1. CoTa2Ir3 in Cmmm: ML-r2SCAN meta-GGA binding energy per atom relative to free atoms (SOC included) 7.04 eV/atom